Provenance: each value below was estimated by a machine-learned model emulating the named method, and none was calculated or measured. Some random noise has been added.

The value we adopt for the ML-r2SCAN+rVV10 relaxed work of separation (impurity left on the energetically preferred surface) of Sn(100) in contact with V-ended 211 MAX-type V2AlC(0001) across an interface containing 7.0 atoms/nm² of Mn (remark: this method has passed no lab check, and failed one on pairs that react) is about 3.7 J/m².
Evaluating the pairing energy (isolated neutral defects minus neutral pair, positive if bound) for one Cl atom in an interstitial position and one Au atom in place of a host In atom on neighbouring sites in zinc-blende InP with ML-HSE06 gives 1.0 eV.
System: one Ga atom in place of a host Si atom immediately neighbouring the Ag_Si substitutional defect in SiGe, ordered as zinc blende (the real alloy is random); functional: ML-HSE06; complex binding energy (sum of the two neutral formation energies minus that of the neutral pair): about 0.5 eV.
Q: What is the ML-r2SCAN dopant segregation energy for an extra Au atom between lattice sites at the SiGe(110) face beneath a layer of Gd3Si5 (remark: an idealized interface)? A: about -3.71 eV.
The segregation energy that ML-r2SCAN assigns to the In_Si substitutional defect at the interface between Au and Si(110) (remark: an idealized interface) is -1.77 eV.
